Neural-network predictions for real and hypothetical materials (not first-principles results).

Formula & Space group & Case & Functional & Remark & Trap level Et − Ev (0/1−) [eV] \\
\hline
Zn₂Si₂S₆ & C2/m, no. 12 & niobium substitutional on sulfur & ML-r2SCAN+rVV10 with HSE06 band edges & further charges may be stable & 2.36 \\